Machine-learning estimates, not calculations

compound, functional, remark, result
I4/m Ti5Te4(110) on Fm-3m Au(100), ML-r2SCAN+rVV10, -, work of separation per unit area 1.48 J/m2
TaN(11-20) [P-6m2]/PrB6(111) junction, ML-r2SCAN+rVV10, -, work of separation per unit area 3.08 J/m2
Pt6Si5(001)/BaNb4O6(100) junction, ML-r2SCAN+rVV10, -, work of separation per unit area 2.84 J/m2
Sn(101)/LaMg3(110) junction, ML-r2SCAN+rVV10, -, work of separation per unit area 1.82 J/m2
Y6WO12(11-20)/Ba2ZrO4(001) junction, ML-r2SCAN+rVV10, -, work of separation per unit area 1.14 J/m2
ZrSiS(001)/RbF(100) junction, ML-r2SCAN+rVV10, this method failed a lab check: work of separation, work of separation per unit area 0.25 J/m2
Fddd TiSi2(010) on Cmc21 BaZnF4(010), ML-r2SCAN+rVV10, this method failed a lab check: work of separation, work of separation per unit area 0.7 J/m2
R-3c LaCuO3(11-20) on P-43m Cu3TaSe4(110), ML-r2SCAN+rVV10, this method failed a lab check: work of separation, work of separation per unit area 0.92 J/m2
P-3m1 Co2AlSi2(0001) on F-43m BAs(111)B, ML-r2SCAN+rVV10, this method failed a lab check: work of separation, work of separation per unit area 2.16 J/m2
TmIn3(110)/Na2Te(110) junction, ML-r2SCAN+rVV10, this method failed a lab check: work of separation, work of separation per unit area 0.71 J/m2
Rh(001)/BeAl2O4(101), ML-r2SCAN+rVV10, this method failed a lab check: a work of adhesion's change between two substrates, interface separation energy 1.91 J/m2
Ta2Se3(10-1)/PtCoO2(01-12) junction, ML-r2SCAN+rVV10, -, work of separation per unit area 0.72 J/m2
Nb2AlC(10-10)/AgAlTe2(101) junction, ML-r2SCAN+rVV10, this method failed a lab check: work of separation, work of separation per unit area 1.03 J/m2
V3Ge(100)/RuAl(100) junction, ML-r2SCAN+rVV10, -, work of separation per unit area 5.85 J/m2
Ti2InN(0001)/ZrTe2(0001) junction, ML-r2SCAN+rVV10, -, work of separation per unit area 1.96 J/m2
I41md TaP(103) on P2/c InNbO4(110), ML-r2SCAN+rVV10, this method failed a lab check: work of separation, work of separation per unit area 1.09 J/m2
PdCoO2(01-15)/AgYTe2(001) junction, ML-r2SCAN+rVV10, this method failed a lab check: work of separation, work of separation per unit area 1.87 J/m2
ZnCr2O4(110)/LaYO3(100) junction, ML-r2SCAN+rVV10, -, work of separation per unit area 2.66 J/m2
TiAl(001)/BaO2(001) junction, ML-r2SCAN+rVV10, this method failed a lab check: work of separation, work of separation per unit area 6.56 J/m2
Co2FeAl(110)/CdGeAs2(100) junction, ML-r2SCAN+rVV10, this method failed a lab check: work of separation, work of separation per unit area 2.37 J/m2
KF(100)/c-BN(110) junction, ML-r2SCAN+rVV10, -, work of separation per unit area 0.7 J/m2
Ti3Ge(110)/Nb(100) junction, ML-r2SCAN+rVV10, -, work of separation per unit area 3.64 J/m2
SrO2(001)/Cs2PbCl6(110) junction, ML-r2SCAN+rVV10, -, work of separation per unit area 0.22 J/m2
Co2MnAl(100)/tetragonal YSi2(001) junction, ML-r2SCAN+rVV10, -, work of separation per unit area 4.5 J/m2